# Machine-learning estimates for materials that may not exist (not simulated directly)

Calculations on TlLuSe2 (R-3m) with ML-r2SCAN+rVV10 shifted to the HSE06 gap yield a refractive index at 589 nm of 3.01. Calculations on SrPuO4 (C2/m) with ML-r2SCAN shifted to the HSE06 gap yield a refractive index at 589 nm of 3.03. Calculations on Cs3Na2TlAt3Cl8 (Imm2) with ML-r2SCAN+rVV10 shifted to the HSE06 gap yield a refractive index at 589 nm of 2.11. With ML-r2SCAN+U shifted to the HSE06 gap, we obtain for C2H8N2O7V2Zn2 (P21) a refractive index at 589 nm of 1.86. Calculations on C20H19Br (Pc) with ML-r2SCAN shifted to the HSE06 gap with spin–orbit coupling yield a refractive index at 589 nm of 1.90. With ML-r2SCAN+U shifted to the HSE06 gap, we obtain for LiMo2Si4O12 (C2) a refractive index at 589 nm of 1.75. Calculations on Na2Fe(CO3)(AsO4) (P21/m) with ML-r2SCAN+U shifted to the HSE06 gap yield a refractive index at 589 nm of 1.73. With ML-r2SCAN+rVV10 shifted to the HSE06 gap, we obtain for NaAgHfBr6 (P-31c) a refractive index at 589 nm of 2.05. With ML-r2SCAN shifted to the HSE06 gap, we obtain for RuSeS (Fdd2) a refractive index at 589 nm of 4.60. With ML-r2SCAN+rVV10 shifted to the HSE06 gap, we obtain for BiPS3 (Pbca) a refractive index at 589 nm of 3.36. Calculations on K3Rb2Sn3Br17 (Pna21) with ML-r2SCAN+rVV10 shifted to the HSE06 gap yield a refractive index at 589 nm of 1.95. With ML-r2SCAN shifted to the HSE06 gap, we obtain for TlAg2AsO4 (I-42m) a refractive index at 589 nm of 2.17. Calculations on Sr2TiBi2 (Ibam) with ML-r2SCAN+rVV10 shifted to the HSE06 gap yield a refractive index at 589 nm of 3.24. Calculations on LuPuSn2Te2Se4 (P-4m2) with ML-r2SCAN+rVV10 shifted to the HSE06 gap yield a refractive index at 589 nm of 3.71. With ML-r2SCAN+rVV10 shifted to the HSE06 gap, we obtain for Ga10H10N4O (Cc) a refractive index at 589 nm of 2.22. With ML-r2SCAN shifted to the HSE06 gap, we obtain for Cs3OsO4 (I4/mmm) a refractive index at 589 nm of 1.99. With ML-r2SCAN shifted to the HSE06 gap, we obtain for SrGa12H12 (P31c) a refractive index at 589 nm of 2.88. Calculations on K4RbNaHo2F12 (Cc) with ML-r2SCAN shifted to the HSE06 gap yield a refractive index at 589 nm of 1.41. With ML-r2SCAN shifted to the HSE06 gap, we obtain for Mg3CdSn2P8 (P-3m1) a refractive index at 589 nm of 3.78. Calculations on Cu4Si3GeS8 (I-42m) with ML-r2SCAN shifted to the HSE06 gap yield a refractive index at 589 nm of 2.96. With ML-r2SCAN+rVV10 shifted to the HSE06 gap, we obtain for Cs2Te3 (Pnma) a refractive index at 589 nm of 3.49. Calculations on Rb2Pb2NpO6 (C2/m) with ML-r2SCAN shifted to the HSE06 gap yield a refractive index at 589 nm of 2.08. Calculations on Sr3GeO5 (P4/ncc) with ML-r2SCAN shifted to the HSE06 gap yield a refractive index at 589 nm of 1.82. With ML-r2SCAN+U shifted to the HSE06 gap, we obtain for Ba3Ni(OH)6Br2 (Fdd2) a refractive index at 589 nm of 1.74.